According to ML-RPBE, the (010) surface of Ti2MgC in Cmcm has an adsorption energy of C by RPBE of 1.90 eV. According to ML-r2SCAN with HSE06 band edges, a Si substitutional on Al in CaAlTaO5 in C2/c (remark: further charges may be stable) has a transition level above valence band (+1/0) of 4.99 eV. At the ML-r2SCAN meta-GGA level, the (123) surface of Cu5Rh6Ge in Immm shows a surface energy of 1.80 J/m². At the ML model of the study of a defect (r2SCAN+rVV10, against HSE06's band edges) level, interstitial H in ScAlO3 in Pnma (remark: further charges may be stable) shows a defect's formation energy in mid-gap, under the growth that favours it of 2.08 eV. At the ML-r2SCAN with HSE06's shift level, titanium niobium calcium oxide glass (Ti0.5Nb0.44Ca0.06O2.16) (remark: a learned potential made the glass; this method failed a lab check) shows a predicted Tauc gap of 4.10 eV. According to ML-r2SCAN+rVV10, Ca2Si (001) covered by ScS (100) (remark: this method failed a lab check) has a work of separation of 0.81 J/m². According to ML-r2SCAN with HSE06 band edges, Sr on Zr's site in Gd2ZrO5 in Cmcm (in the growth that favours it most) (remark: further charges may be stable) has a formation energy with Fermi level in mid gap of 1.20 eV. According to ML-r2SCAN+rVV10, the 1L BiOI/Td-WTe2 interface has a unrelaxed work of separation of 0.21 J/m².